Compound & Functional & Remark & Result \\
\hline
Cu(100)/1L-ZrS2 junction & ML-r2SCAN+rVV10 with HSE06 band edges & this method failed a lab check & Schottky barrier height for electrons 0.37 eV \\
a-Si0.7Nb0.3O2.15/GaN interface & ML-r2SCAN with hybrid band edges & a learned potential made the glass; this method failed a lab check & electron tunneling barrier 1.89 eV \\